Output of a DFT surrogate for possibly hypothetical materials (not calculations):

We ran ML-r2SCAN+rVV10 on BiGaO3 (R-3) and found that its hole mass is 1.64 m_e.
When NaLa$_2$InO$_6$ (I-42d) is calculated with ML-DFT-r2SCAN, the hole mass is 4.4 m_e.
We ran ML-r2SCAN+rVV10 on C9H15CuO4 (P-1) and found that its hole mass is 12.2 m_e.
When SrHfBr$_6$ (P-31c) is calculated with ML-r2SCAN+U+rVV10, the hole mass is 3.3 m_e.
When CsSn(O$_2$)$_2$NCl (P2$_1$2$_1$2$_1$) is calculated with ML-DFT-r2SCAN, the hole mass is 11.3 m_e.
When Sr$_2$MnZnGa$_2$Sb$_2$S$_{10}$ (Cmcm) is calculated with ML-r2SCAN, averaged at 300 K, over all directions, the mean hole mass is 4.4 mₑ.
When C$_{15}$H$_{21}$NO$_3$ (P2$_1$) is calculated with ML-r2SCAN+rVV10, the hole mass is 11.8 m_e.
We ran ML-DFT-r2SCAN on AgSiF5 (R-3c, no. 167) and found that its hole mass is 15.9 m_e.
When Sc$_7$PtI$_3$Br$_9$ (C2/m) is calculated with ML-r2SCAN+rVV10, the hole mass is 3.8 m_e.
We ran ML-DFT-r2SCAN on Sr$_3$F$_8$ (Cm) and found that its hole mass is 8.8 m_e.
When AgZn2InSe4 (I-42m) is calculated with ML-HSE06 with spin-orbit coupling where it matters, averaged at 300 K, over all directions, the mean hole mass in HSE06 is 0.65 mₑ.
We ran ML-r2SCAN+rVV10 on SnI$_3$ (C2) and found that its hole mass is 1.43 m_e.
When Tl2Ag2GeS4 (C222) is calculated with ML-r2SCAN+rVV10, the hole mass is 0.73 m_e.
We ran ML-DFT-r2SCAN on RaMnPuO$_6$ (P-31c) and found that its hole mass is 5.1 m_e.
When Al$_2$SnB$_2$O$_8$ (C2/m) is calculated with ML-DFT-r2SCAN, the hole mass is 3.7 m_e.
We ran ML-DFT-r2SCAN on Hg3ZrSe2F6 (P-3m1) and found that its hole mass is 3.13 m_e.